Estimates for ideal, clean interfaces

crystal & functional & remark & work of separation [J/m²] \\
\hline
ZrRh3(100)/ScPtSb(100) junction & surrogate r²SCAN+rVV10 & this method failed a lab check: work of separation & 3.08 \\
MoSe2(0001)/BaAu2P4(011) junction & surrogate r²SCAN+rVV10 & - & 0.36 \\
MoSe2(0001)/BaSe(100) junction & surrogate r²SCAN+rVV10 & - & 0.34 \\
NiMnSb(110)/FeAl3Si2(001) junction & surrogate r²SCAN+rVV10 & - & 2.38 \\
R-3m KLaS2(10-14) on I4/mmm Pr2O2Te(103) & surrogate r²SCAN+rVV10 & - & 0.87 \\
BaMoO3(100)/TmTl(110) junction & surrogate r²SCAN+rVV10 & - & 2.76 \\
Ru5Si3(010)/Ge(100) junction & surrogate r²SCAN+rVV10 & this method failed a lab check: work of separation & 3.41 \\
P-3m1 Sb2Te(0001) on R-3m MoB2(10-14) & surrogate r²SCAN+rVV10 & - & 1.2 \\
Al3Sc(111) bonded to SiO2(110) (rutile structure) & surrogate r²SCAN+rVV10 & this method failed a lab check: a work of adhesion's change between two substrates & 1.25 \\
P42/n Zr3Si(100) on Cmcm ZrGe2(010) & surrogate r²SCAN+rVV10 & - & 3.46 \\
Pd(111)/ZnSe(111)B junction & surrogate r²SCAN+rVV10 & this method failed a lab check: work of separation & 1.62 \\
F-43m InP(111)A on P-421m BaSe3(100) & surrogate r²SCAN+rVV10 & - & 1.1 \\
PrHg(100)/Pt(111) junction & surrogate r²SCAN+rVV10 & - & 4.43 \\
Pt(111)/CuAu(001) junction & surrogate r²SCAN+rVV10 & - & 4.35 \\
Fm-3m NbN(100) on Cmcm SrSn(010) & surrogate r²SCAN+rVV10 & - & 0.89 \\
TiSi2(010) [Fddd]/Ti3AlC2(0001) junction & surrogate r²SCAN+rVV10 & - & 3.78 \\
Fm-3m PrH2(110) on C2/m TaAs2(20-1) & surrogate r²SCAN+rVV10 & - & 1.85 \\
LaRh(001)/Mg(10-10) junction & surrogate r²SCAN+rVV10 & - & 1.72 \\
Co2MnGe(110)/AlF3(10-14) junction & surrogate r²SCAN+rVV10 & this method failed a lab check: work of separation & 0.53 \\
Ti3AlN(110)/MgSiAs2(101) junction & surrogate r²SCAN+rVV10 & this method failed a lab check: work of separation & 3.04 \\
Nb2Se(001)/Ta4N5(001) junction & surrogate r²SCAN+rVV10 & - & 1.46 \\
Be(0001) bonded to NaTaO3(001) (orthorhombic perovskite type) & surrogate r²SCAN+rVV10 & this method failed a lab check: a work of adhesion's change between two substrates & 0.88 \\
P-62m Pt2Ge(10-11) on Fm-3m PbTe(110) & surrogate r²SCAN+rVV10 & this method failed a lab check: work of separation & 1.41 \\
P63/mcm Zr5Al3C(0001) on F-43m GaAs(111)A & surrogate r²SCAN+rVV10 & this method failed a lab check: work of separation & 2.87 \\
RuSb2(010)/ZnTe(110) junction & surrogate r²SCAN+rVV10 & - & 0.97 \\
Pnma BaCl2(001) on R-3m NaInSe2(01-12) & surrogate r²SCAN+rVV10 & - & 0.37 \\
PtCoO2(01-12)/Pt3Ge(211) junction & surrogate r²SCAN+rVV10 & - & 2.09 \\
Nb(100)/NaBr(110) junction & surrogate r²SCAN+rVV10 & this method failed a lab check: work of separation & 0.68 \\
SiO2(101) [I-42d]/SrO(100) junction & surrogate r²SCAN+rVV10 & - & 0.92 \\
Mg(0001)/SnSe(010) [Cmcm] junction & surrogate r²SCAN+rVV10 & this method failed a lab check: work of separation & 0.57 \\
Pm-3m MgAg(100) on Fd-3m LiZn(100) & surrogate r²SCAN+rVV10 & - & 1.8 \\
Pm-3m Ti3InN(100) on P21/c TaON(111) & surrogate r²SCAN+rVV10 & this method failed a lab check: work of separation & 3.01 \\